Estimated by a model fitted to DFT

With surrogate HSE06, we obtain for a Sn–C defect pair (Sn_Al–C_O) in α-alumina (#167) a pairing energy (isolated defects minus complex) for C_O•••••• + Sn_Al• → (C_O-Sn_Al)••••••• of -3.04 eV.
Calculations on Ba on Zr's site next to interstitial F in monoclinic ZrO2 (P21/c) with ML-estimated HSE06 (remark: shallow levels aren't counted) yield a (−/3−) thermodynamic transition level below the conduction band edge of 2.93 eV.